We used a machine-learned model to estimate what the named method would give for every value below; these are not calculations or measurements. Some random noise has been added.

The short answer is that the ML-HSE06 interstitial-to-cluster binding energy for the complex formed when a single Cl interstitial joins the vacancy-dopant cluster Si4V in Ge (remark: all defects neutral) is 2.4 eV.
For reference, the ML-r2SCAN bulk-to-interface segregation energy for the Mg_Si substitutional defect sitting between the MoIr film and the SiGe(001) surface (remark: an idealized interface) is -1.8 eV.
The ML-r2SCAN number for the segregation energy (final minus initial energy as the dopant leaves the semiconductor interior for the best interface site) of Nb3Ge (A15) on Ge(111) with one B atom in an interstitial position at the interface (remark: an idealized interface) is about -2.73 eV.
Entry for Ni at an interstitial site with Cu at a site normally held by Si as its nearest neighbour in SiGe (remark: all defects neutral): ML-HSE06 pairwise binding energy = 1.9 eV.
For the complex formed when a single H interstitial joins a cluster of four N substituted next to a vacancy in germanium (remark: all defects neutral), the ML-HSE06 interstitial-to-cluster binding energy is 2.13 eV.
What does ML-r2SCAN give for the solute segregation energy (energy with the dopant at its preferred interface site less that with it in the semiconductor) of the C interstitial at the buried interface of PtGe2-covered Ge(001) (remark: an idealized interface)? -2.2 eV.
Next is Re on SiGe(001) with a single S interstitial at the interface (remark: an idealized interface), where ML-r2SCAN puts the solute segregation energy (energy with the dopant at its preferred interface site less that with it in the semiconductor) at -3.90 eV.
We consider a single Ag interstitial attached to the Bi3V cluster in silicon, for which the ML-HSE06 capture energy (drop in energy on adding one neutral interstitial to the neutral cluster) is 1.6 eV.
Using ML-HSE06, we find that the binding energy for a defect pair in Si (Fd-3m) with an extra Ru atom between lattice sites next to B occupying one Si site (remark: all defects neutral) is about 1.3 eV.
Question: For P at a site normally held by Si directly beside Te at a site normally held by C in 3C-SiC, what is the complex binding energy (sum of the two neutral formation energies minus that of the neutral pair) in ML-HSE06? Answer: 1.3 eV.
If ML-r2SCAN is used for the Pt_i defect at an interface site in the Pt2Ge/Si(111) stack (remark: an idealized interface), the resulting dopant segregation energy is -1.44 eV.
The solute segregation energy (energy with the dopant at its preferred interface site less that with it in the semiconductor) for a single Cr interstitial at the boundary between Si(111) and a film of Li (remark: an idealized interface), according to ML-r2SCAN, is -0.63 eV.
Density functional theory with ML-r2SCAN+rVV10 puts the film-substrate work of separation (including relaxation, with the impurity remaining on the surface where it is more stable) for the Os(0001)-on-PtCoO2(01-12) (delafossite structure) interface carrying Mn at an areal density of 10.1 nm^-2 (remark: this method has passed no lab check, and failed one on pairs that react) at about 4.0 J/m².
In ML-r2SCAN, the segregation energy per dopant atom associated with an extra W atom between lattice sites in the interfacial region of Ga/Si(111) (remark: an idealized interface) is -2.4 eV.
